Sc4PdRhAl2 (R-3m) by ML-DFT-r2SCAN => plasma frequency 3.87 eV
Sc10Ga3Sb3 (P-62m) by ML-DFT-r2SCAN => plasma frequency 1.54 eV
Ti2V3Co (R-3m) by ML-DFT-r2SCAN => plasma frequency 3.23 eV
Sr2MgIn3 (Fmmm) by ML-DFT-r2SCAN => plasma frequency 3.31 eV